{"formula": "pyrostilpnite (Ag3S3Sb)", "case": "absolute temperature 300 K", "xc": "ML-r2SCAN+rVV10", "monoisotopic lattice thermal conductivity [W/(m K)]": 0.43}
{"formula": "BCu2GaS4", "sg": "I-4", "xc": "ML-r2SCAN", "Tr(κ_L)/3 of the isotopically pure material at 300 K (BTE, r2SCAN functional) [W/(m K)]": 7.6}
{"formula": "SrPtAs2O5", "sg": "Cm", "case": "temperature: 300", "xc": "ML-r2SCAN+rVV10", "Tr(κ_L)/3 of the isotopically pure material at 300 K (BTE, r2SCAN functional) [W/(m K)]": 2.01}
{"formula": "O32Pb8Si3Te5", "sg": "P-1", "xc": "ML-r2SCAN", "Tr(κ_L)/3 of the isotopically pure material at 300 K (BTE, r2SCAN functional) [W/(m K)]": 1.35}
{"formula": "AsKNa2O4", "sg": "I-42m", "xc": "ML-r2SCAN", "Tr(κ_L)/3 of the isotopically pure material at 300 K (BTE, r2SCAN functional) [W/(m K)]": 2.32}
{"formula": "Li5SbSe", "sg": "I41md", "case": "absolute temperature 300 K", "xc": "ML-r2SCAN", "monoisotopic lattice thermal conductivity [W/(m K)]": 1.97}
{"formula": "LiSi3BO8", "sg": "P1", "case": "at 300 K", "xc": "ML-r2SCAN+rVV10", "monoisotopic lattice thermal conductivity [W/(m K)]": 7.2}
{"formula": "Lu2NiSe4", "sg": "Pna21", "case": "absolute temperature 300 K", "xc": "ML-r2SCAN+rVV10", "monoisotopic lattice thermal conductivity [W/(m K)]": 1.68}
{"formula": "BiMgNa", "sg": "P4/nmm", "case": "temperature: 300", "xc": "ML-r2SCAN+rVV10", "Tr(κ_L)/3 of the isotopically pure material at 300 K (BTE, r2SCAN functional) [W/(m K)]": 2.30}
{"formula": "ordered Rb0.5K0.5TlTe", "sg": "P-3m1", "case": "absolute temperature 300 K", "xc": "ML-r2SCAN+rVV10", "monoisotopic lattice thermal conductivity [W/(m K)]": 0.58}
{"formula": "CuLaTe2", "sg": "P3m1", "case": "temperature: 300", "xc": "ML-r2SCAN+rVV10", "Tr(κ_L)/3 of the isotopically pure material at 300 K (BTE, r2SCAN functional) [W/(m K)]": 2.86}
{"formula": "Mg2S2SeZn", "sg": "Cmc21", "xc": "ML-r2SCAN+rVV10", "Tr(κ_L)/3 of the isotopically pure material at 300 K (BTE, r2SCAN functional) [W/(m K)]": 11.8}
{"formula": "MgSb2O6", "sg": "P321", "case": "at 300 K", "xc": "ML-r2SCAN", "monoisotopic lattice thermal conductivity [W/(m K)]": 16.9}
{"formula": "Al2Br8Mg", "sg": "C2/c", "case": "absolute temperature 300 K", "xc": "ML-r2SCAN+rVV10", "monoisotopic lattice thermal conductivity [W/(m K)]": 0.60}
{"formula": "O5Si2Zn", "sg": "Cmcm", "xc": "ML-r2SCAN", "Tr(κ_L)/3 of the isotopically pure material at 300 K (BTE, r2SCAN functional) [W/(m K)]": 4.5}
{"formula": "AsBeNSn", "sg": "Cc", "case": "absolute temperature 300 K", "xc": "ML-r2SCAN", "monoisotopic lattice thermal conductivity [W/(m K)]": 22.5}